Estimates, from a fitted model

For each compound: ML-estimated lattice constant [Å]; ML-estimated Debye θ [K]; ML-estimated volume modulus [gigapascals]
hexagonal InS7Sm3Zn (P63, no. 173) | 9.61 280 65
cubic Zr0.69Ti0.31N (Fm-3m, no. 225) | 4.365 630 243
tetragonal Br4H8In4Sn (P-421c, no. 114) | 9.12 140 12.4
hexagonal CeNiSi (P63/mmc, no. 194) | 4.174 270 93
K2HgF4 (I4/mmm) | 4.464 210 38.2
rhombohedral Ce2I2Se (R-3m, no. 166) | 4.238 140 25.5
cubic PdPtTb4 (F-43m, no. 216) | 10.69 180 75
rhombohedral Ca3NaO6Ta (R-3c, no. 167) | 8.97 460 100